These calculated values have been blurred a little, so none is exact

Task: estimate the approximate HSE06 result for La diffusing interstitially in ordered crystalline indium gallium zinc oxide (3+ charge state) (remark: In r2SCAN another form that isn't compact lies up to 0.5 eV below the one that the barrier counts from).
Answer: migration barrier (along [0 1 0]) 2.26 eV

Task: estimate the approximate r2SCAN result for Mo migration by the interstitial mechanism in ZrSiO4 (I41/amd) (zircon-type, charge +2, unpaired electrons: 2).
Answer: migration barrier (along [0 0 1]) 1.37 eV

Task: estimate the approximate r2SCAN result for Cl migration by the interstitial mechanism in InGaAs2 (P-4m2) (ordered zinc-blende, charge -1) (remark: The lowest form's or the saddle's largest moves, in the smaller cell and then in HSE06, add up to over 0.8 Å, so HSE06's value is less sure).
Answer: migration barrier (within the (0 0 1) plane) 0.5 eV

Task: estimate the approximate r2SCAN result for the Fe–vacancy pair moving on the Al sublattice in wurtzite aluminium nitride (3- charge state, unpaired electrons: 5).
Answer: migration barrier (within the (0 0 1) plane) 2.74 eV